crystal  theory  result
K2MgH4 (001)/indium oxide (100) stack  ML-r2SCAN+rVV10 with HSE06 band edges  valence band offset of K2MgH4 with respect to In2O3 1.13 eV
lanthanum oxybromide (001)/tellurium (10-10) stack  ML-r2SCAN+rVV10 with HSE06 band edges  valence band offset of LaOBr with respect to Te -3.03 eV
antimony trisulfide (101)/indium monoselenide (0001) [P-6m2] stack  ML-r2SCAN+rVV10 with HSE06 band edges  valence band offset of Sb2S3 with respect to InSe -0.43 eV
R-3m Bi2Se3(0001) on P3121 GeO2(10-11)  ML-r2SCAN+rVV10 with HSE06 band edges  valence band offset of Bi2Se3 with respect to GeO2 3.19 eV
Fm-3m Li2S(110) on Fm-3m GeTe(110)  ML-r2SCAN+rVV10 with HSE06 band edges  valence band offset of Li2S with respect to GeTe -2.29 eV
P63mc CdBr2(0001) [4H polytype] on Pnma GeSe(001)  ML-r2SCAN+rVV10 with HSE06 band edges  valence band offset of CdBr2 with respect to GeSe -3.00 eV
cubic zinc sulfide (110)/dicalcium silicide (001) stack  ML-r2SCAN+rVV10 with HSE06 band edges  valence band offset of ZnS with respect to Ca2Si -2.18 eV
tetragonal lead titanate (100)/bismuth sulfide (100) stack  ML-r2SCAN+rVV10 with HSE06 band edges  valence band offset of PbTiO3 with respect to Bi2S3 -0.15 eV
InGaN2 (010) [wurtzite (10-10)]/copper indium diselenide (101) stack  ML-r2SCAN+rVV10 with HSE06 band edges  valence band offset of InGaN2 with respect to CuInSe2 -0.80 eV
lead sesquioxide (100)/scandium fluoride (110) stack  ML-r2SCAN+rVV10 with HSE06 band edges  valence band offset of Pb2O3 with respect to ScF3 3.87 eV
strontium tungstate (112)/titanium dioxide (100) [P4_2/mnm] stack, coincidence cell 2  ML-r2SCAN+rVV10 with HSE06 band edges  valence band offset of SrWO4 with respect to TiO2 -0.84 eV
xenon tetrafluoride (11-1)/lithium fluoride (100) stack  ML-r2SCAN+rVV10 with HSE06 band edges  valence band offset of XeF4 with respect to LiF -0.49 eV
Cmc21 Ca3Ti2O7(100) on Fm-3m CaF2(110)  ML-r2SCAN+rVV10 with HSE06 band edges  valence band offset of Ca3Ti2O7 with respect to CaF2 3.16 eV
BaCu2S2 (001)/Ag3PSe4 (010) stack, coincidence cell 2  ML-r2SCAN+rVV10 with HSE06 band edges  valence band offset of BaCu2S2 with respect to Ag3PSe4 0.46 eV
BaAu2P4 (001)/copper indium sulfide (110) stack  ML-r2SCAN+rVV10 with HSE06 band edges  valence band offset of BaAu2P4 with respect to CuInS2 0.39 eV
rubidium telluride (110)/aluminum nitride (11-20) stack  ML-r2SCAN+rVV10 with HSE06 band edges  valence band offset of Rb2Te with respect to AlN 1.54 eV